A machine-learned model estimated all of the following values to approximate the stated functional; they are not calculations or measurements. Some random noise has been added.

The short answer is that the ML-predicted r2SCAN+rVV10 relaxed separation work (lower of the values for leaving the impurity on the film or on the substrate) for the K(110)/rock salt-type TiN(110) stack with Cl at 6.2 atoms per nm² between the layers (remark: this method has passed no lab check, and failed one on pairs that react) is 1.2 J/m2.
We report the ML-predicted r2SCAN work of separation (relaxed separated slabs minus the joined interface, per unit area, with the impurity on its preferred side) for a layer of Al(111) on a substrate of HfO2(001) (tetragonal zirconia structure) with 0.39 ML of F sandwiched between them (remark: not checked against measurements) as about 1.47 J/m².
ML-predicted r2SCAN+rVV10 work of separation after relaxation for Ag(111) deposited over a sheet density of 4.2e14 P atoms per cm² on Ti-ended Ti5Si3(0001) (Mn5Si3 structure) (remark: this method has passed no lab check, and failed one on pairs that react): 1.90 J/m2.
The ML-predicted r2SCAN result for the work of separation (relaxed separated slabs minus the joined interface, per unit area, with the impurity on its preferred side) of the Ag(001)/polar orthorhombic hafnia-type ZrO2(100) interface after the addition of 9.7e14 Cl atoms per square centimetre (remark: not checked against measurements) is 0.3 J/m².
In the ML-predicted r2SCAN+rVV10 description of Ir(111) in contact with OsB2(110) (ruthenium diboride structure) across an interface containing 1.0e15 atoms/cm² of Cr (remark: this method has passed no lab check, and failed one on pairs that react), the relaxed separation work (lower of the values for leaving the impurity on the film or on the substrate) is 5.0 J/m2.
Entry for Ru(0001) deposited over an amount of F equivalent to 1/2 ML on MoO2(010) (tugarinovite structure) (remark: this method has passed no lab check, and failed one on pairs that react): ML-predicted r2SCAN+rVV10 relaxed work of separation (impurity left on the energetically preferred surface) = about 2.5 J/m².
We consider AlN(11-20) (wurtzite structure) covered first with 2.8e14 atoms/cm² of B and then with Sb(0001) (remark: this method failed its lab check), for which the ML-predicted r2SCAN+rVV10 relaxed separation work is 0.8 J/m².
